Predictions of a model fitted to DFT for known or invented materials:

ML-r²SCAN+rVV10 predicts that Cl$_{10}$HfORb$_4$Ti (R3m, no. 160) (calculated at 300 K) has a C$_V$ per unit volume of 1.39 MJ/(m³ K).
ML-r²SCAN+rVV10 predicts that INTi (Pmmn, no. 59) (calculated at 300 K) has a C$_V$ per unit volume of 1.63 MJ/(m³ K).
ML-r²SCAN+rVV10 gives Cd$_2$Ga$_2$SSe$_6$ (I$\bar{4}$2d, no. 122) (calculated at 300 K) a C$_V$ per unit volume of 1.48 MJ/(m³ K).
ML-r²SCAN predicts that Ge$_2$SiSn (I$\bar{4}$2d, no. 122) (calculated at 300 K) has a C$_V$ per unit volume of 1.52 MJ/(m³ K).
ML-r²SCAN predicts that O$_9$P$_2$Sr$_4$ (P$\bar{3}$c1, no. 165) (calculated at 300 K) has a C$_V$ per unit volume of 2.16 MJ/(m³ K).
ML-r²SCAN gives AlCu$_2$LaTe$_4$ (Pbam, no. 55) (calculated at 300 K) a C$_V$ per unit volume of 1.41 MJ/(m³ K).
ML-r²SCAN+rVV10 gives In$_2$N$_4$SnZn (I$\bar{4}$2m, no. 121) (calculated at 300 K) a C$_V$ per unit volume of 2.22 MJ/(m³ K).
ML-r²SCAN predicts that Cl$_3$Ga$_3$O$_6$W (P6$_3$/m, no. 176) (calculated at 300 K) has a C$_V$ per unit volume of 1.97 MJ/(m³ K).